Task: estimate the ML-HSE06 + SOC result for the InxGa1−xSb (x = 0.0625)/GaAs1−xSbx (x = 0.875) heterojunction, (001) orientation, at the in-plane lattice constant of InP (remark: this method failed a lab check).
Answer: valence-band offset (In0.0625Ga0.9375Sb minus GaAs0.125Sb0.875) 0.13 eV

Q: What does ML-HSE06 + SOC give for the ZnSe/AlxGa1−xAs (x = 0.625) heterojunction, (001) orientation, at the in-plane lattice constant of GaAs (remark: this method failed a lab check)?
A: The valence-band offset (ZnSe minus Al0.625Ga0.375As) is -0.64 eV.

Task: estimate the ML-HSE06 + SOC result for the CdS1−xSex (x = 0.25)/InxGa1−xAs (x = 0.4375) heterojunction, (001) orientation, at the in-plane lattice constant of InP (remark: this method failed a lab check).
Answer: valence-band offset (CdS0.75Se0.25 minus In0.4375Ga0.5625As) -1.18 eV

Task: estimate the ML-HSE06 + SOC result for Si0.65625Ge0.3125Sn0.03125/Si on Si0.5Ge0.5(110) (remark: this method failed a lab check).
Answer: valence-band offset (Si0.65625Ge0.3125Sn0.03125 minus Si) 0.22 eV

Task: estimate the ML-HSE06 + SOC result for the Al0.4375Ga0.5625As0.6875P0.3125/InP1−xSbx (x = 0.375) heterojunction, (001) orientation, at the in-plane lattice constant of GaP (remark: this method failed a lab check).
Answer: valence-band offset (Al0.4375Ga0.5625As0.6875P0.3125 minus InP0.625Sb0.375) -1.16 eV

Task: estimate the ML-HSE06 + SOC result for Al0.125Ga0.875As0.5625Sb0.4375/Al0.5625Ga0.4375As on GaAs(001) (remark: this method failed a lab check).
Answer: valence-band offset (Al0.125Ga0.875As0.5625Sb0.4375 minus Al0.5625Ga0.4375As) 0.89 eV

Task: estimate the ML-HSE06 + SOC result for the AlxGa1−xAs (x = 0.375)/Al0.4375Ga0.5625As0.75Sb0.25 heterojunction, (001) orientation, at the in-plane lattice constant of In0.3125Ga0.6875As (remark: this method failed a lab check).
Answer: valence-band offset (Al0.375Ga0.625As minus Al0.4375Ga0.5625As0.75Sb0.25) -0.17 eV

Task: estimate the ML-HSE06 + SOC result for the MgSe1−xTex (x = 0.875)/ZnS heterojunction, (001) orientation, at the in-plane lattice constant of InAs (remark: this method failed a lab check).
Answer: valence-band offset (MgSe0.125Te0.875 minus ZnS) 0.26 eV

Task: estimate the ML-HSE06 + SOC result for the GaAs/AlN heterojunction, (0001) orientation, at the in-plane lattice constant of GaN (remark: this method failed a lab check).
Answer: valence-band offset (GaAs minus AlN) 1.66 eV

Q: What does ML-HSE06 + SOC give for the Ge/InxAl1−xAs (x = 0.8125) heterojunction, (001) orientation, at the in-plane lattice constant of GaAs (remark: this method failed a lab check)?
A: The valence-band offset (Ge minus In0.8125Al0.1875As) is 0.38 eV.

Task: estimate the ML-HSE06 + SOC result for AlAs0.8125Sb0.1875/In0.25Ga0.75As on InP(001) (remark: this method failed a lab check).
Answer: valence-band offset (AlAs0.8125Sb0.1875 minus In0.25Ga0.75As) -0.31 eV

Task: estimate the ML-HSE06 + SOC result for the In0.1875Al0.4375Ga0.375As/AlAs1−xSbx (x = 0.5) heterojunction, (001) orientation, at the in-plane lattice constant of InP (remark: this method failed a lab check).
Answer: valence-band offset (In0.1875Al0.4375Ga0.375As minus AlAs0.5Sb0.5) -0.09 eV

Task: estimate the ML-HSE06 + SOC result for In0.1875Al0.6875Ga0.125As/AlP0.8125Sb0.1875 on GaP(001) (remark: this method failed a lab check).
Answer: valence-band offset (In0.1875Al0.6875Ga0.125As minus AlP0.8125Sb0.1875) 0.19 eV

Q: What does ML-HSE06 + SOC give for the GaAs1−xSbx (x = 0.375)/In0.3125Al0.6875As0.8125Sb0.1875 heterojunction, (001) orientation, at the in-plane lattice constant of GaAs (remark: this method failed a lab check)?
A: The valence-band offset (GaAs0.625Sb0.375 minus In0.3125Al0.6875As0.8125Sb0.1875) is 0.44 eV.

Q: What does ML-HSE06 + SOC give for Zn0.1875Cd0.8125Se/GaAs0.9375P0.0625 on InP(001) (remark: this method failed a lab check)?
A: The valence-band offset (Zn0.1875Cd0.8125Se minus GaAs0.9375P0.0625) is -0.87 eV.

Q: What does ML-HSE06 + SOC give for the Ge1−xSnx (x = 0.125)/Si1−xGex (x = 0.21875) heterojunction, (001) orientation, at the in-plane lattice constant of Si (remark: this method failed a lab check)?
A: The valence-band offset (Ge0.875Sn0.125 minus Si0.78125Ge0.21875) is 1.09 eV.

Task: estimate the ML-HSE06 + SOC result for the In0.375Ga0.625P0.125Sb0.875/In0.8125Ga0.1875As0.625P0.375 heterojunction, (001) orientation, at the in-plane lattice constant of GaSb (remark: this method failed a lab check).
Answer: valence-band offset (In0.375Ga0.625P0.125Sb0.875 minus In0.8125Ga0.1875As0.625P0.375) 0.58 eV

Q: What does ML-HSE06 + SOC give for InAs/GaAs0.3125Sb0.6875 on InP0.4375Sb0.5625(001) (remark: this method failed a lab check)?
A: The valence-band offset (InAs minus GaAs0.3125Sb0.6875) is -0.48 eV.

Q: What does ML-HSE06 + SOC give for Hg0.5625Mg0.4375S/In0.4375Al0.375Ga0.1875As on InP(001) (remark: this method failed a lab check)?
A: The valence-band offset (Hg0.5625Mg0.4375S minus In0.4375Al0.375Ga0.1875As) is -0.99 eV.

Q: What does ML-HSE06 + SOC give for the InAs/Zn0.1875Cd0.6875Mg0.125S0.8125Se0.1875 heterojunction, (001) orientation, at the in-plane lattice constant of Al0.875Ga0.125Sb (remark: this method failed a lab check)?
A: The valence-band offset (InAs minus Zn0.1875Cd0.6875Mg0.125S0.8125Se0.1875) is 1.04 eV.

Q: What does ML-HSE06 + SOC give for the ZnS0.5625Se0.125Te0.3125/GaP heterojunction, (001) orientation, at the in-plane lattice constant of AlAs0.9375P0.0625 (remark: this method failed a lab check)?
A: The valence-band offset (ZnS0.5625Se0.125Te0.3125 minus GaP) is -0.24 eV.

Q: What does ML-HSE06 + SOC give for GaAs0.0625P0.9375/In0.25Ga0.75P on GaP(001) (remark: this method failed a lab check)?
A: The valence-band offset (GaAs0.0625P0.9375 minus In0.25Ga0.75P) is -0.08 eV.

Task: estimate the ML-HSE06 + SOC result for the MgS/AlxGa1−xAs (x = 0.1875) heterojunction, (110) orientation, at the in-plane lattice constant of GaAs (remark: this method failed a lab check).
Answer: valence-band offset (MgS minus Al0.1875Ga0.8125As) -2.43 eV

Q: What does ML-HSE06 + SOC give for the In0.1875Al0.75Ga0.0625N/AlxGa1−xN (x = 0.5) heterojunction, (0001) orientation, at the in-plane lattice constant of GaN (remark: this method failed a lab check)?
A: The valence-band offset (In0.1875Al0.75Ga0.0625N minus Al0.5Ga0.5N) is 0.01 eV.